crystal  method  remark  φ_Bn [eV]
P63/mcm Ti5Si3(0001) on Fm-3m HfO2(110)  ML-r2SCAN+rVV10 with HSE06 band edges  this method failed a lab check  1.1